| Compound | Symmetry | Method | Electron band mass [m_e] |
|---|---|---|---|
| Ag3CeTe12Th2Y3 | No. 2 | ML-r2SCAN+rVV10 | 16.9 |
| FGeO3V | No. 2 | ML-DFT (r2SCAN) | 6.9 |
| PBiO4 | Pna21 | ML-r2SCAN+U | 1.40 |
| Na3Sr6Np3AsP2Cl21 | I222 | ML-r2SCAN+rVV10 | 13.8 |
| Ag2NiAlF7 | P1 | ML-r2SCAN+U | 0.55 |
| NdNpPtS5Tl | No. 4 | ML-DFT (r2SCAN) | 4.4 |
| AgO8TmW2 | No. 12 | ML-DFT (r2SCAN) | 2.56 |
| CoFrTe2 | No. 160 | ML-r2SCAN+rVV10 | 0.70 |
| F5FrPb2 | No. 139 | ML-r2SCAN+rVV10 | 0.58 |
| CsO6PuSe | No. 74 | ML-DFT (r2SCAN) | 2.51 |
| Cs2CuVS4 | C2/c | ML-r2SCAN+rVV10 | 4.6 |
| Ba2Ca2SiSn2Sr2 | No. 9 | ML-DFT (r2SCAN) | 0.33 |